Task: estimate the ML-r2SCAN+rVV10 result for amorphous C0.77B0.15N0.08 (ρ = 2.849 g/cm³) (remark: a learned potential made the glass).
Answer: formation energy per atom (E_form) 0.42 eV/atom

Task: estimate the ML-r2SCAN+rVV10 result for amorphous Zr21Sb4Se31Te44 (remark: a learned potential made the glass).
Answer: formation energy per atom (E_form) -0.51 eV/atom

Task: estimate the ML-DFT (r2SCAN) result for Zr0.46B0.32Ta0.22 glass (remark: a learned potential made the glass).
Answer: formation energy per atom (E_form) -0.19 eV/atom

Task: estimate the ML-r2SCAN+rVV10 result for amorphous Si0.64La0.29Al0.07O1.82 (remark: a learned potential made the glass).
Answer: formation energy per atom (E_form) -3.24 eV/atom